Machine-learning estimates, not calculations

Compound	Symmetry	Case	Theory	Remark	Result
β-Ga2O3	-	Mo_Ga substitution beside a Fe atom occupying a Ga site	surrogate HSE06	-	stabilization energy of the pair in Fe_Ga(0) + Mo_Ga(+3) → Fe_Ga–Mo_Ga(+3) -0.03 eV
B4 ZnO	-	complex of an extra Zn atom between lattice sites and one F atom in place of a host O atom at nearest-neighbour separation	ML-estimated HSE06	shallow levels aren't counted	ε(+3/+1) above the valence band maximum 2.13 eV
monoclinic ZrO2	P21/c	substitutional Cl on the O sublattice next to Nb substituting for Zr	ML-predicted HSE06	-	binding energy at E_F = mid-gap -0.09 eV
diamond cubic Si	Fd-3m	As in place of one Si atom next to a Co atom at an interstitial site	ML-estimated HSE06	-	defect-pair binding energy for As_Si(+1) + Co_i(0) → As_Si–Co_i(+1) -0.08 eV
wurtzite AlN	P63mc	C on N's site next to interstitial N	ML-HSE06	shallow levels aren't counted	transition level for -2/-4 relative to the VBM 5.53 eV
bixbyite In2O3	-	Ga in interstitial configuration with charge +3	ML-HSE06	-	kinetic barrier to long-range diffusion 1.06 eV
Si2N2O	Cmc21	Mo_Si-Cl_i complex	ML-estimated HSE06	-	equilibrium binding energy at mid-gap 1.21 eV
wurtzite GaN	P63mc	Cl on N's site next to interstitial Co	estimated HSE06	-	fixed-charge binding energy (q = +4) -1.94 eV
θ-Al2O3	C2/m	complex of a Sn atom occupying an Al site and a vacancy on the O site	ML-predicted HSE06	-	stabilization energy of the pair in Sn_Al(+1) + v_O(0) → Sn_Al–v_O(+1) 1.81 eV
ferroelectric orthorhombic HfO2	-	nearest-neighbor pair of Y replacing a Hf atom and substitutional Cu on the Hf sublattice	ML-predicted HSE06	-	stabilization energy of the pair in Cu_Hf(+1) + Y_Hf(-1) → Cu_Hf–Y_Hf(0) 0.95 eV
zinc-blende GaSb	-	Be on Ga's site next to F on Sb's site	estimated HSE06	shallow levels aren't counted	ε(+1/-1) − E_V 0.46 eV
bulk hexagonal BN	-	complex of a C_N substitution and Si substituting for N	estimated HSE06	-	binding energy of the neutral pair 2.27 eV